| formula | space group | case | functional | remark | result |
|---|---|---|---|---|---|
| Ac<sub>3</sub>InSe<sub>6</sub> | Cmc2<sub>1</sub> | - | ML-r2SCAN | without LO-TO splitting | highest optical phonon frequency at Γ 214 cm^-1 |
| Zn<sub>5</sub>CrGe<sub>3</sub>Pt<sub>12</sub> | R32 | - | ML-r2SCAN | - | B<sub>0</sub> 191 GPa |
| ScVRu<sub>2</sub>(221) slab | Fm-3m | - | ML-PBEsol | - | work function Φ 3.8 eV |
| Sc<sub>4</sub>Ru<sub>7</sub>Ge<sub>6</sub> | Im-3m | - | ML-r2SCAN | - | plasma frequency ω<sub>p</sub> 2.3 eV |
| Cu(111) (Fm-3m) grown on Ba<sub>3</sub>W<sub>2</sub>O<sub>9</sub>(11-20) (R-3c) | - | - | ML-r2SCAN+rVV10 | this method failed a lab check | separation work 0.5 J m⁻² |
| Nb3BiO3 | P63/m | (11-20) surface | ML-r2SCAN+rVV10 | - | surface energy σ 1.1 J m⁻² |
| monolayer PtS2 on TaC(100) | - | - | ML-r2SCAN+rVV10 with HSE06 band edges | this method failed a lab check | n-type Schottky barrier height 0.7 eV |
| a-Al<sub>2</sub>O<sub>3</sub> with a Bi<sub>3</sub>Pd overlayer, with 4.5 interfacial O atoms per nm² | - | - | ML-r2SCAN | a learned potential made the glass | unrelaxed work of separation 1.8 J m⁻² |
| LiNH<sub>2</sub>SO<sub>3</sub> | Pca2<sub>1</sub> | - | ML-r2SCANh | - | ε<sub>inf</sub> 2.2 |
| Ag<sub>3</sub>Sb contact to AlN(0001) | - | - | ML-r2SCAN with HSE06 band edges | this method failed a lab check | n-type Schottky barrier height 2.0 eV |
| amorphous Si77Mo23 oxynitride with 18% N | - | - | ML-r2SCAN+rVV10 | a learned potential made the glass | mass density 3.1 g/cm^3 |
| Rb<sub>2</sub>SrCr<sub>2</sub>O<sub>8</sub> | P2<sub>1</sub>/c | - | ML-r2SCAN | - | effective mass (holes) 16 mₑ |
| a-Si<sub>17.7</sub>Al<sub>17.7</sub>Hf<sub>5.8</sub>O<sub>29.4</sub>N<sub>29.4</sub> | - | - | ML-r2SCAN+rVV10 | a learned potential made the glass | formation energy E<sub>f</sub> -2.2 eV/atom |
| GaGeTe(0001) (R-3m) grown on Ba<sub>3</sub>As<sub>14</sub>(010) (P2<sub>1</sub>/c) | - | - | ML-r2SCAN+rVV10 | this method failed a lab check | separation work 0.2 J m⁻² |
| amorphous Te86Hf14 oxide | - | - | ML-r2SCAN+rVV10 | a learned potential made the glass | formation energy E<sub>f</sub> -1.4 eV/atom |
| a-Y<sub>24.3</sub>Si<sub>16.2</sub>O<sub>41.1</sub>N<sub>18.5</sub> | - | - | ML-r2SCAN | a learned potential made the glass | static dielectric constant 15 |
| amorphous La72Hf28 oxide | - | - | ML-r2SCAN+rVV10 | a learned potential made the glass | formation energy E<sub>f</sub> -3.7 eV/atom |
| a-Hf<sub>12.9</sub>Zr<sub>13.2</sub>Al<sub>8.7</sub>O<sub>65.2</sub> | - | - | ML-r2SCAN+rVV10 | a learned potential made the glass | formation energy E<sub>f</sub> -3.6 eV/atom |
| amorphous GeZnO3 on GaN | - | - | ML-r2SCAN with hybrid band edges | a learned potential made the glass; this method failed a lab check | conduction band step from GaN to GeZnO<sub>3</sub> 0.5 eV |
| BiHf<sub>17</sub>Ti<sub>6</sub>O<sub>48</sub> | Cm | Ti<sub>Hf</sub> defect | ML-r2SCAN with HSE06 band edges | further charges may be stable | (0/+) thermodynamic transition level above the valence band edge 0.4 eV |
| Fm-3m ZrN(100) on Pnma Sr3SiO(010), fit 2 | - | - | ML-r2SCAN+rVV10 with HSE06 band edges | this method failed a lab check | n-type Schottky barrier height 0.5 eV |
| K<sub>2</sub>MgZn<sub>4</sub> | Pnma | - | ML-r2SCAN | - | formation energy from the elements 0.0 eV/atom |
| CdGeN2 | I-42d | (110) surface | ML-r2SCAN | - | VBM depth below vacuum 5.8 eV |
| Zn<sub>2</sub>AlO<sub>2</sub>N | Cmc2<sub>1</sub> | H<sub>i</sub> defect | ML-r2SCAN with HSE06 band edges | further charges may be stable | (0/+) thermodynamic transition level above the valence band edge 3.3 eV |
| Bi<sub>2</sub>Mg<sub>2</sub>Te<sub>5</sub> | P-3m1 | Zn<sub>Mg</sub> defect | ML-HSE06 | further charges may be stable | (0/+) thermodynamic transition level above the valence band edge 0.0 eV |
| junction between β-(In<sub>x</sub>Ga<sub>1−x</sub>)<sub>2</sub>O<sub>3</sub> (x = 0.25) and β-Al<sub>0.25</sub>In<sub>0.25</sub>Ga<sub>1.5</sub>O<sub>3</sub> grown on β-Al<sub>0.75</sub>Ga<sub>1.25</sub>O<sub>3</sub>(−201) | - | - | an ML model of a dielectric-dependent hybrid+SOC | this method failed a lab check | conduction band step from β-In<sub>0.5</sub>Ga<sub>1.5</sub>O<sub>3</sub> to β-Al<sub>0.25</sub>In<sub>0.25</sub>Ga<sub>1.5</sub>O<sub>3</sub> 0.3 eV |
| MgCuBiO<sub>4</sub>F<sub>2</sub> | Amm2 | - | ML-r2SCAN | without LO-TO splitting | highest optical phonon frequency at Γ 805 cm^-1 |
| Pt<sub>3</sub>Sn(111) on a rock salt-structured KBr(001) substrate | - | - | ML-r2SCAN+rVV10 | this method failed a lab check | ideal work of separation (W<sub>sep</sub>) 0.4 J m⁻² |
| Ag2SiSeSb2 | Imm2 | - | ML-r2SCAN | without LO-TO splitting | highest optical phonon frequency at Γ 378 cm^-1 |
| RbKPdC<sub>2</sub> | Pna2<sub>1</sub> | temperature: 300 | ML-r2SCAN | - | r2SCAN-BTE orientationally averaged lattice thermal conductivity at room temperature in the isotopically pure limit 2.8 W m⁻¹ K⁻¹ |
| CsNa<sub>2</sub>PuCl<sub>6</sub> | R3 | - | ML-r2SCAN+rVV10 | - | effective mass of electrons 38 mₑ |
| Pb(111) on LiNbO3(11−20) (lithium niobate structure) | - | - | ML-r2SCAN+rVV10 with HSE06 band edges | - | n-type Schottky barrier height 0.6 eV |